The numbers that follow are not calculations or measurements: all are machine-learned estimates of what the specified method would give. Some random noise has been added.

With exchange and correlation described by ML-HSE06, the binding energy (positive if they attract) (between neutral defects) for interstitial Au next to interstitial Mn in diamond-cubic Ge (Fd-3m) is 1.5 eV.
In the case of a substitutional Zn atom at the Si(110) face beneath a layer of Zr3Au (relaxed from COD 1510331) (remark: an idealized interface), the interfacial segregation energy (energy at the preferred interface site, taking the semiconductor interior as zero) from ML-r2SCAN is -2.0 eV.
At the ML-r2SCAN level, the segregation energy per dopant atom for Sc at an interstitial site at the buried interface of V-covered Si(110) (remark: an idealized interface) is about -3.1 eV.
This section concerns interstitial Mo at the interface of Re on Si(111) (remark: an idealized interface), whose segregation energy (final minus initial energy as the dopant leaves the semiconductor interior for the best interface site) in ML-r2SCAN is -2.0 eV.
At the ML-HSE06 level, the binding energy of the complex (neutral pair from neutral constituents, positive means attraction) for a defect pair of tungsten on the silicon site and silver on the germanium site in zinc blende Si0.5Ge0.5 (ordered alloy) is 1.0 eV.
Note on the defect in silicon-I made by adding Ti at an interstitial site to a single Te3V defect: trapping energy (energy released when the neutral cluster binds one more neutral interstitial) with ML-HSE06 is 1.1 eV.
The binding energy (positive if they attract) (between neutral defects) for a substitutional F impurity at the O site adjacent to a substitutional Ca impurity at the La site in rhombohedral LaAlO3, according to ML-HSE06, is 4.72 eV.
For interstitial Ag next to interstitial Mn in theta-Al2O3 (C2/m), the ML-HSE06 binding energy E$_{b}$ for neutral defects (energy cost of separating the pair) is 0.5 eV.
Result for the Sb–Zr complex (Sb_Se–Zr_Zn) in zinc-blende ZnSe, ML-HSE06 level, pair binding energy for neutral pair from neutral constituents (positive if bound): about 2.7 eV.
According to ML-HSE06, the binding energy E_b (positive = bound) for neutral pair from neutral constituents for a vacancy on the O sublattice paired with Ge substituting for Si (V_O–Ge_Si) in sinoite (disilicon dinitride oxide) equals 1.2 eV.
If you need the relaxed separation work for the W(110)/YAlO3(010) (orthorhombic perovskite type) boundary decorated with O impurities at 2.7e14 cm⁻² (remark: this method failed a lab check: a work of adhesion's change between two substrates), ML-r2SCAN+rVV10 gives 3.0 J m⁻².
Entry for one Nb atom in an interstitial position attached to the In4V cluster in diamond cubic elemental silicon (Fd-3m) (remark: all defects neutral): ML-HSE06 interstitial-to-cluster binding energy = 0.9 eV.
